Surrogate-model predictions

At the ML-predicted r2SCAN+rVV10 level, PdP₂O₆(010) covered by ZrAl₃(001) (remark: this method failed a lab check: work of separation) shows a W_sep of 1.45 J/m^2. According to ML-predicted r2SCAN+rVV10, Fm-3m LaH2(110) on R-3m CuInO2(11-20) (remark: this method failed a lab check: work of separation) has a W_sep of 2.48 J/m^2. According to ML-predicted r2SCAN+rVV10, LuIr₂(111) covered by ScRh₃(111) has a W_sep of 4.48 J/m^2. According to ML-predicted r2SCAN+rVV10, Cmcm CaTi2O4(010) on I41/amd GdVO4(110) (remark: this method failed a lab check: work of separation) has a W_sep of 1.95 J/m^2.